Estimates, from a fitted model

Table. ML-estimated band gap [eV].
CsGdBeTe₃, 2.23
Mo2SeTe0.3S2.7, 1.62
Ag4Zr2Si3O12, 3.57
Y₂Co₂S₂O₃ [I4/mmm, tetragonal], 1.62
Cu2Ga0.04Ge0.96Se3, 1.07
In₆Se₁₀Pb, 1.58
Cu₂PO₅, 2.52
Eu₂S₇Sb₄Se, 1.18
Na0.75Ag0.25Cl, 4.87
Li₂In₂SnSe₆, 2.06
YP3Cd3 [P63/mmc], 1.08
ScInTe₃, 0.72
SrCaB₂O₅, 6.26
Ca₂CdGaP₃, 1.44
Ho₂S₂.₇O₀.₃, 2.72
Sr₆Tb₂As₄S₁₉, 2.28